Estimates from a network trained on simulations for materials that may not exist (not first-principles results).

According to ML-r2SCAN+rVV10, amorphous Ag2Pb92Se6 (remark: a learned potential made the glass) has a CN_avg of 5.8.

According to ML-r2SCAN+rVV10, glassy Ge₅₆As₁₈S₂₆ (at.%) (remark: a learned potential made the glass) has a CN_avg of 3.3.

According to ML-r2SCAN+rVV10, amorphous Ti30Se45S25 (remark: a learned potential made the glass) has a CN_avg of 3.9.

According to ML-r2SCAN+rVV10, amorphous As30Ge22Te48 (remark: a learned potential made the glass) has a CN_avg of 2.8.

According to ML-r2SCAN+rVV10, glassy Ge₁₈Te₁₂Se₆₅S₅ (at.%) (remark: a learned potential made the glass) has a CN_avg of 2.4.

At the ML-r2SCAN+rVV10 level, glassy Sn₁₆Si₆₅Sb₆Te₁₃ (at.%) (remark: a learned potential made the glass) shows a CN_avg of 4.1.

At the ML-DFT-r2SCAN level, amorphous Zr66W18B6P10 (remark: a learned potential made the glass) shows a CN_avg of 12.0.

At the ML-r2SCAN+rVV10 level, amorphous Ge37Si11Te46Se6 (remark: a learned potential made the glass) shows a CN_avg of 2.9.

At the ML-DFT-r2SCAN level, glassy Fe₄₅Zr₁₃B₄₂ (at.%) (remark: a learned potential made the glass) shows a CN_avg of 11.2.

According to ML-r2SCAN+rVV10, amorphous Co7Te46Se47 (remark: a learned potential made the glass) has a CN_avg of 2.4.

According to ML-r2SCAN+rVV10, glassy B₁₀C₆₀H₆Si₂₄ (ρ = 2.002 g/cm³) (remark: a learned potential made the glass; the potential biases the coordination) has a CN_avg of 3.4.

According to ML-DFT-r2SCAN, amorphous Fe75Hf17B8 (remark: a learned potential made the glass) has a CN_avg of 12.3.

At the ML-DFT-r2SCAN level, melt-quenched amorphous Mg₈₈Si₁₂ (at.%) (remark: a learned potential made the glass) shows a CN_avg of 12.0.

According to ML-DFT-r2SCAN, amorphous Ni41W34Ir7P18 (remark: a learned potential made the glass) has a CN_avg of 11.8.

According to ML-r2SCAN+rVV10, amorphous Zn62N38 at 2.428 g/cm³ (remark: a learned potential made the glass; the potential biases the coordination) has a CN_avg of 4.7.

According to ML-DFT-r2SCAN, amorphous Fe43P25Si17Ta15 (remark: a learned potential made the glass) has a CN_avg of 10.7.